Surrogate-model predictions

## baddeleyite-type HfO2, vacancy left by a missing O atom and Se occupying one O site side by side
estimated HSE06 results
binding energy (positive if they attract) (between neutral defects): 0.66 eV

## zinc-blende InP, nearest-neighbor pair of interstitial indium and gallium at a phosphorus site
ML-predicted HSE06 results
remark: shallow levels aren't counted
ε(+2/+1) − E_V: 0.22 eV

## monoclinic ZrO2 (P21/c), interstitial H next to interstitial N
ML-HSE06 results
binding energy (positive if they attract) (between neutral defects): 3.45 eV

## wurtzite GaN, Sr on Ga's site next to interstitial H
surrogate HSE06 results
reaction energy gain for Sr_Ga(0) + H_i(+1) → Sr_Ga–H_i(+1): 1.04 eV

## SiC, -1 state of As on interstitial sites, 4H
ML-HSE06 results
kinetic barrier to long-range diffusion: 1.85 eV

## theta-Al2O3 (C2/m), Lu substituting for Al paired with Ta in place of one Al atom
surrogate HSE06 results
binding energy for E_F pinned at mid-gap: 0.11 eV

## silicon, F at a site normally held by Si adjacent to Ga substituting for Si
surrogate HSE06 results
remark: shallow levels aren't counted
(+2/+1) level measured from the valence band maximum: 0.5 eV

## bixbyite In2O3, Hf substituting for In next to an extra, interstitial Li atom
ML-predicted HSE06 results
binding energy (attraction positive) for Hf_In(+1) + Li_i(+1) → Hf_In–Li_i(+2): -0.34 eV

## zinc-blende GaAs (F-43m), nearest-neighbor pair of an Y atom occupying a Ga site and Si replacing an As atom
ML-HSE06 results
binding energy, neutral complex from neutral partners: 0.13 eV

## monoclinic Ga2O3, first-neighbour pair formed by B substituting for Ga and a vacant Ga site
estimated HSE06 results
remark: shallow levels aren't counted
thermodynamic charge transition level (+1/-1) from the valence band: 1.43 eV

## rutile SnO2, complex of substitutional silver on the tin sublattice and iodine at an oxygen site
ML-predicted HSE06 results
binding energy (positive if they attract) (Ag_Sn(-2) + I_O(+1) → Ag_Sn–I_O(-1)): 2.2 eV

## rhombohedral LaAlO3, W on La's site next to interstitial La
ML-HSE06 results
remark: shallow levels aren't counted
thermodynamic charge transition level (+4/+3) from the valence band: 3.33 eV

## wurtzite ZnO, As_Zn with a neighbouring V_Zn carrying total charge +1
ML-estimated r2SCAN results
long-range migration barrier: 2.19 eV

## 2H-MoS2 (P63/mmc), nearest-neighbor pair of a Mn_i interstitial and a H interstitial
ML-estimated HSE06 results
remark: shallow levels aren't counted
transition level for +1/0 relative to the VBM: 1.09 eV

## HfZrO4 (Pc), complex of Ta occupying one Hf site and one Ta atom in place of a host Hf atom at nearest-neighbour separation, an ordered alloy
ML-predicted HSE06 results
binding energy of the pair in charge state +1: 0.16 eV

## alpha-SnO, one Al atom in place of a host Sn atom next to As on the Sn sublattice
ML-predicted HSE06 results
fixed-charge binding energy (q = +2): 0 eV

## beta-Si3N4 (P63/m), substitutional Ta on the Si site with Be on the Si sublattice as its nearest neighbour
estimated HSE06 results
remark: shallow levels aren't counted
CBM-referenced depth of ε(0/-1): 4.97 eV

## tetragonal SrTiO3, nearest-neighbour pair of a vacancy on the O sublattice and the N interstitial
ML-HSE06 results
reaction energy gain for v_O(+2) + N_i(+2) → v_O–N_i(+4): 0.16 eV

## diamond, Mg on interstitial sites in the 0 charge state
ML-r2SCAN results
migration barrier: 1.81 eV

## InGaZnO4 (P2/m), Hf on the In sublattice adjacent to La substituting for Ga, an ordered alloy
ML-predicted HSE06 results
remark: shallow levels aren't counted
+2/+1 ionization level above the VBM: 0.11 eV

## zinc-blende SiGe, Li atom at an interstitial site beside a Zn_Ge substitution, an ordered alloy
ML-estimated HSE06 results
pair binding energy (Zn_Ge(-2) + Li_i(+1) → Zn_Ge–Li_i(-1)): 0.87 eV

## cuprite Cu2O, Br on O's site next to Mg on Cu's site
surrogate HSE06 results
binding energy associated with Br_O(-1) + Mg_Cu(+1) → Br_O–Mg_Cu(0): 0.99 eV

## rock-salt MgO, indium at a magnesium site next to scandium replacing a magnesium atom
ML-HSE06 results
binding energy at E_F = mid-gap: -0.47 eV

## wurtzite AlN, Fe at an Al site next to a Si atom occupying an Al site
ML-HSE06 results
pair binding energy (Fe_Al(-1) + Si_Al(+1) → Fe_Al–Si_Al(0)): 0.7 eV